Estimated by a model fitted to DFT

4H-SiC (space group P63mc), F on C's site next to O on Si's site by estimated HSE06 (remark: shallow levels aren't counted) => (+1/0) level relative to the valence band maximum 2.28 eV
monoclinic hafnia, Sr incorporated on the Hf sublattice next to Fe incorporated on the Hf sublattice (Sr_Hf–Fe_Hf) by ML-predicted HSE06 => binding energy of the complex (isolated defects minus complex) for Fe_Hf⁰ + Sr_Hf⁻² → (Fe_Hf-Sr_Hf)⁻² 0.68 eV